Surrogate-model predictions

Task: estimate the ML-predicted HSE06 result for the Mn_Hf-Cu_i complex in monoclinic HfO2.
Answer: reaction energy gain for Mn_Hf(-3) + Cu_i(-1) → Mn_Hf–Cu_i(-4) 0.11 eV

Task: estimate the estimated HSE06 result for the Li interstitial immediately neighbouring the Se_P substitutional defect in zinc-blende GaP (F-43m).
Answer: binding energy (Fermi level at the conduction band's bottom) -0.15 eV

Task: estimate the ML-predicted HSE06 result for one Hf atom in place of a host Zn atom immediately neighbouring one Al atom in place of a host Zn atom in wurtzite ZnO.
Answer: fixed-charge binding energy (q = +3) -0.87 eV

Q: What does ML-HSE06 give for Ta occupying one Sc site as a nearest neighbour of substitutional Si on the Sc site in cubic Sc2O3 (remark: shallow levels aren't counted)?
A: The 0/-1 charge-state transition energy above the VBM is 5.01 eV.